Estimates, from a fitted model

# ML-estimated lattice constant a [angstroms]; ML-estimated Young modulus [GPa]; ML-estimated thermal conductivity [W/(m K)]; ML-estimated melting point [kelvins]
KZnBi (P4/nmm, #129) is 4.696 34.4 1.75 924
Ca0.93Hg0.07SiO3 (R-3c) is 8.67 127 2.98 1670
Ba6Cr8S15 (I4/m) is 6.53 68 1.29 1747
barium tetrahydroaluminate (BaAl$_{2}$H$_{8}$) (P4$_{2}$/m, #84) is 5.771 48.4 3.59 754
Nd0.85Y0.15Al1.13Ge0.88 (I41md) is 4.791 124 3.69 1621
Ba2.33Sr0.67V2O8 (R-3m) is 6.045 88 1.77 1888
PrGa$_{3}$Pd (I4mm, #107) is 4.309 107 20.9 1271
Na3SiO2 (P42/mnm) is 8.22 53 2.51 1059